Estimated by a model fitted to DFT

{"compound": "monoclinic Cu2GeSe3(010) on perovskite YScO3(100)", "method": "surrogate r2SCAN+rVV10", "W_sep [J/m²]": 1.16}
{"compound": "cubic ThN(111) on trigonal Ti2O(0001)", "method": "surrogate r2SCAN+rVV10", "W_sep [J/m²]": 4.67}
{"compound": "Pnma Sr3SiO(100) on Fm-3m LiI(110)", "method": "surrogate r2SCAN+rVV10", "W_sep [J/m²]": 0.56}
{"compound": "WC-type MoP(10-11) on tetragonal TiAlN2(001) [rock salt (100)]", "method": "surrogate r2SCAN+rVV10", "W_sep [J/m²]": 2.95}
{"compound": "zinc-blende BeTe(110) on half-Heusler VFeSb(110)", "method": "surrogate r2SCAN+rVV10", "W_sep [J/m²]": 2.11}
{"compound": "orthorhombic PtSi(100) on tetragonal HfO2(001)", "method": "surrogate r2SCAN+rVV10", "remark": "this method failed a lab check: work of separation", "W_sep [J/m²]": 1.2}
{"compound": "Pm-3m TiTc(111) on Cmc21 K2Se3(110)", "method": "surrogate r2SCAN+rVV10", "remark": "this method failed a lab check: work of separation", "W_sep [J/m²]": 3.08}
{"compound": "I4/mcm Co2B(101) on Pnnm OsSb2(010)", "method": "surrogate r2SCAN+rVV10", "remark": "this method failed a lab check: work of separation", "W_sep [J/m²]": 2.3}
{"compound": "fcc Pd(111) on rhombohedral InSe(0001)", "method": "surrogate r2SCAN+rVV10", "remark": "this method failed a lab check: work of separation", "W_sep [J/m²]": 1.07}
{"compound": "P4/mmm FePt(101) on P4/mmm CoPt(001)", "method": "surrogate r2SCAN+rVV10", "W_sep [J/m²]": 4.51}
{"compound": "trigonal Ge2Sb2Te5(0001) on hexagonal Si3N4(10-10)", "method": "surrogate r2SCAN+rVV10", "W_sep [J/m²]": 0.75}
{"compound": "P63/mmc Ti(10-11) on C2/m Ni3Sn4(100)", "method": "surrogate r2SCAN+rVV10", "W_sep [J/m²]": 3.91}
{"compound": "monoclinic ZrSe3(001) on trigonal SrSb2O6(11-20)", "method": "surrogate r2SCAN+rVV10", "W_sep [J/m²]": 0.3}
{"compound": "orthorhombic TiGe2(010) on tetragonal CoGa3(111)", "method": "surrogate r2SCAN+rVV10", "W_sep [J/m²]": 2.11}
{"compound": "rhombohedral RbHoS2(11-20) on orthorhombic YCuS2(001)", "method": "surrogate r2SCAN+rVV10", "W_sep [J/m²]": 0.54}
{"compound": "tetragonal Ta5Si3(101) on monoclinic TaSb2(001)", "method": "surrogate r2SCAN+rVV10", "W_sep [J/m²]": 4.09}
{"compound": "C2221 Y3TaO7(010) on I41/a CaWO4(001)", "method": "surrogate r2SCAN+rVV10", "W_sep [J/m²]": 1.46}
{"compound": "P21/m ZrTe3(001) on Fm-3m ZrN(100)", "method": "surrogate r2SCAN+rVV10", "W_sep [J/m²]": 1.26}
{"compound": "NaTl-type LiGa(100) on cubic TbHg(111)", "method": "surrogate r2SCAN+rVV10", "W_sep [J/m²]": 1.94}
{"compound": "Pm-3m TmTl(111) on Pm-3m ErMg(111)", "method": "surrogate r2SCAN+rVV10", "W_sep [J/m²]": 2.61}
{"compound": "C15 ScNi2(111) on tetragonal HfSiS(001)", "method": "surrogate r2SCAN+rVV10", "W_sep [J/m²]": 1.89}
{"compound": "fcc Cu(111) on L10 NbIr(101)", "method": "surrogate r2SCAN+rVV10", "W_sep [J/m²]": 3.66}
{"compound": "Fm-3m Th(100) on P63/mmc Hf(0001)", "method": "surrogate r2SCAN+rVV10", "W_sep [J/m²]": 2.82}
{"compound": "cubic AuZn(111) on cubic Co2MnGa(110)", "method": "surrogate r2SCAN+rVV10", "W_sep [J/m²]": 2.68}
{"compound": "AlB2-type YbSi2(11-21) on tetragonal TaP(103)", "method": "surrogate r2SCAN+rVV10", "W_sep [J/m²]": 1.93}
{"compound": "cubic V3Ge(110) on tetragonal AlGaAs2(100) [zincblende (110)]", "method": "surrogate r2SCAN+rVV10", "remark": "this method failed a lab check: work of separation", "W_sep [J/m²]": 3.43}
{"compound": "scheelite-type SrZnF4(112) on cubic GaAs(111)B", "method": "surrogate r2SCAN+rVV10", "W_sep [J/m²]": 0.58}
{"compound": "hexagonal NiSb(10-10) on cubic ScAl3(111)", "method": "surrogate r2SCAN+rVV10", "W_sep [J/m²]": 1.48}
{"compound": "bcc Nb(110) on cubic TiNiSn(110)", "method": "surrogate r2SCAN+rVV10", "remark": "this method failed a lab check: work of separation", "W_sep [J/m²]": 3.71}
{"compound": "hexagonal Hf5Ge3(0001) on A-type Nd2O3(0001)", "method": "surrogate r2SCAN+rVV10", "remark": "this method failed a lab check: work of separation", "W_sep [J/m²]": 1.91}
{"compound": "CuAu(101) on a WSi2(110) substrate", "method": "surrogate r2SCAN+rVV10", "remark": "this method has passed no lab check, and failed one on pairs that react", "W_sep [J/m²]": 2.92}
{"compound": "cubic Cu3NbSe4(100) on chalcopyrite CaGeN2(001)", "method": "surrogate r2SCAN+rVV10", "W_sep [J/m²]": 1.08}